About these data: all values are estimated by a machine-learned model of the named method and are neither calculated nor measured. Some random noise has been added.

The ML-r2SCAN functional places the interface segregation energy (lowest-energy interface site minus semiconductor bulk site) for the Sb-on-Si substitution at the buried interface of Pt2Sn3 (relaxed from COD 1522860)-covered Si(001) (remark: an idealized interface) at -1.16 eV.
With the ML-r2SCAN functional, the minimum segregation energy (interface minus semiconductor interior, at the most favourable site) for the Na interstitial at the interface that Ge(001) forms with FeGe (remark: an idealized interface) works out to -1.62 eV.
The ML-r2SCAN value of the segregation energy (best interface site versus semiconductor bulk, negative values favour pile-up) for interstitial Mo at the plane of contact between Li and Ge(111) (remark: an idealized interface) is about -2.0 eV.
For an interface between Hf5Ge3 and Si(001) containing Te on the Si sublattice (remark: an idealized interface), the ML-r2SCAN bulk-to-interface transfer energy (dopant energy at the best interface site minus that in the semiconductor) is about -2.3 eV.
For one Sn atom in place of a host Si atom placed at the W5Si3 (W5Si3 type)-on-Si(111) interface (remark: an idealized interface), we find the ML-r2SCAN dopant segregation energy (positive if the dopant prefers the semiconductor interior to every interface site) to be -0.4 eV.
For one Zr atom in an interstitial position at the interface of Si(001) with an overlayer of amorphous CaO (remark: an idealized interface; a learned potential made the glass), we find the ML-r2SCAN segregation energy to be -4.15 eV.
Note on the Ga-on-Si substitution at the interface that Si(111) forms with PtGe (MnP type) (remark: an idealized interface): interfacial dopant segregation energy with ML-r2SCAN is -0.31 eV.
ML-r2SCAN | the CoSi (FeSi type)/Ge(111) heterointerface hosting a substitutional Zn atom (remark: an idealized interface) | segregation energy (best interface site versus semiconductor bulk, negative values favour pile-up) | -1.2 eV
Estimated segregation energy (best interface site versus semiconductor bulk, negative values favour pile-up) for Au2Ga on Ge(001) with a single Na interstitial at the interface (remark: an idealized interface) (ML-r2SCAN): -2.0 eV.
ML-r2SCAN puts the interfacial segregation energy (energy at the preferred interface site, taking the semiconductor interior as zero) for Ag at an interstitial site at the junction of IrSi (MnP type) and Si(110) (remark: an idealized interface) at -2.0 eV.
With exchange and correlation described by ML-r2SCAN, the segregation energy per dopant atom for the Zn_i defect at the interface of Si(001) with an overlayer of amorphous Ta0.9Nb0.1O2.5 (remark: an idealized interface; a learned potential made the glass) is about -0.87 eV.
In this work, the dopant segregation energy (best interface site relative to the semiconductor interior, negative if the interface is preferred) for a single B interstitial at the boundary between Si(110) and a film of Sn (white tin) (remark: an idealized interface) at the ML-r2SCAN level is about -2.4 eV.
The value we adopt for the ML-r2SCAN dopant segregation energy of one Al atom in place of a host Ge atom sitting between the TiGe2 film and the Ge(111) surface (remark: an idealized interface) is -0.3 eV.
Turning to one F atom in an interstitial position at an interface site in the amorphous Y0.8Al0.2O1.5/Si(001) stack (remark: an idealized interface; a learned potential made the glass), the ML-r2SCAN best-site segregation energy amounts to about -1.7 eV.
